Estimated by a model fitted to DFT

Q: What does ML-r2SCAN+rVV10 give for P-62m TaN(10-10) on P6/mmm SrPd5(10-10)?
A: The work of separation is 4.3 J/m².

Q: What does ML-r2SCAN+rVV10 give for a trigonal Co2AlSi2 (11-20)/cubic copper niobium selenide (110) stack (remark: this method failed a lab check: work of separation)?
A: The work of separation is 1 J/m².

Task: estimate the ML-r2SCAN+rVV10 result for a hexagonal Ta2GaC (0001)/hexagonal holmium (0001) stack.
Answer: work of separation 3.7 J/m²

Q: What does ML-r2SCAN+rVV10 give for a tetragonal Ba2Nb5O9 (001)/hexagonal perovskite Ba5Ta4O15 (0001) stack (remark: this method failed a lab check: work of separation)?
A: The work of separation is 1 J/m².

Q: What does ML-r2SCAN+rVV10 give for Cmcm YSi(010) on Cmcm ZrGe2(021)?
A: The work of separation is 2.1 J/m².

Task: estimate the ML-r2SCAN+rVV10 result for magnesium (0001)/titanium nitride (110) (remark: this method has passed no lab check, and failed one on pairs that react).
Answer: work of separation 2.1 J/m²

Task: estimate the ML-r2SCAN+rVV10 result for a perovskite gadolinium orthogallate (001)/palmierite-type strontium orthovanadate (01-12) stack.
Answer: work of separation 1.8 J/m²

Q: What does ML-r2SCAN+rVV10 give for an orthorhombic Ru2Si (001)/pyroxene-type BiGaO3 (100) stack (remark: this method failed a lab check: work of separation)?
A: The work of separation is 1.8 J/m².

Task: estimate the ML-r2SCAN+rVV10 result for a C15 ScNi2 (100)/cubic ScPt (110) stack.
Answer: work of separation 3.1 J/m²

Q: What does ML-r2SCAN+rVV10 give for an orthorhombic Ti6Ge5 (010)/cubic TiIr3 (110) stack?
A: The work of separation is 5.5 J/m².

Task: estimate the ML-r2SCAN+rVV10 result for Pa-3 PtAs2(100) on R-3m LaCuO2(01-12).
Answer: work of separation 0.9 J/m²

Task: estimate the ML-r2SCAN+rVV10 result for Fm-3m Co2MnGe(100) on P6/mmm YSi2(10-10).
Answer: work of separation 4.8 J/m²

Q: What does ML-r2SCAN+rVV10 give for a tetragonal zirconium monosulfide (001)/cubic magnesium ditelluride (100) stack (remark: this method failed a lab check: work of separation)?
A: The work of separation is 0.5 J/m².

Task: estimate the ML-r2SCAN+rVV10 result for a hexagonal Sc5Si3 (0001)/α-Po (100) stack.
Answer: work of separation 2.2 J/m²

Task: estimate the ML-r2SCAN+rVV10 result for P42/mnm TaO2(100) on P63/mmc V2GaC(0001).
Answer: work of separation 3.5 J/m²

Q: What does ML-r2SCAN+rVV10 give for Pnma IrSi(010) on Im-3m Nb(110)?
A: The work of separation is 4.7 J/m².

Q: What does ML-r2SCAN+rVV10 give for a hexagonal titanium (10-11)/orthorhombic zinc silicon nitride (010) stack (remark: this method failed a lab check: work of separation)?
A: The work of separation is 3.5 J/m².

Task: estimate the ML-r2SCAN+rVV10 result for P63/mmc Tm(10-10) on Pm-3m LaMg(110).
Answer: work of separation 1.8 J/m²

Q: What does ML-r2SCAN+rVV10 give for a tetragonal Hf3Si2 (110)/fcc aluminum (100) stack?
A: The work of separation is 3.6 J/m².

Q: What does ML-r2SCAN+rVV10 give for R-3m RbHoSe2(10-11) on P-3m1 MgAl2C2(10-11)?
A: The work of separation is 0.5 J/m².

Q: What does ML-r2SCAN+rVV10 give for P63mc GaN(10-10) on Fm-3m SrSe(100)?
A: The work of separation is 0.7 J/m².

Q: What does ML-r2SCAN+rVV10 give for vanadium (110)/tungsten trioxide (−101) (remark: this method failed a lab check: a work of adhesion's change between two substrates)?
A: The work of separation is 2.2 J/m².

Q: What does ML-r2SCAN+rVV10 give for P42/mnm Ti2N(110) on C2/c LaNbO4(010) (remark: this method failed a lab check: work of separation)?
A: The work of separation is 1.9 J/m².

Q: What does ML-r2SCAN+rVV10 give for Pm-3n Mo3Ge(100) on Pm-3m LaSn3(110)?
A: The work of separation is 2.8 J/m².

Q: What does ML-r2SCAN+rVV10 give for titanium (0001)/niobium nitride (110) (remark: this method has passed no lab check, and failed one on pairs that react)?
A: The work of separation is 4.6 J/m².

Q: What does ML-r2SCAN+rVV10 give for R-3m PtCoO2(0001) on I-42d CdSnP2(110) (remark: this method failed a lab check: work of separation)?
A: The work of separation is 3.7 J/m².

Task: estimate the ML-r2SCAN+rVV10 result for a fcc platinum (111)/trigonal CaZn2As2 (0001) stack (remark: this method failed a lab check: work of separation).
Answer: work of separation 2.2 J/m²

Q: What does ML-r2SCAN+rVV10 give for a cubic LaMg (110)/orthorhombic ruthenium diarsenide (001) stack (remark: this method failed a lab check: work of separation)?
A: The work of separation is 3.1 J/m².

Task: estimate the ML-r2SCAN+rVV10 result for an orthorhombic yttrium monosilicide (111)/monoclinic zinc metavanadate (10-1) stack (remark: this method failed a lab check: work of separation).
Answer: work of separation 2 J/m²

Task: estimate the ML-r2SCAN+rVV10 result for Im-3m Na(100) on P-3m1 CaMg2As2(10-11) (remark: this method failed a lab check: work of separation).
Answer: work of separation 0.5 J/m²

Task: estimate the ML-r2SCAN+rVV10 result for a trigonal Ti6O (0001)/hexagonal scandium diboride (10-11) stack.
Answer: work of separation 3.7 J/m²

Q: What does ML-r2SCAN+rVV10 give for a tetragonal thallium monoselenide (100)/cubic sodium selenide (111) stack?
A: The work of separation is 0.2 J/m².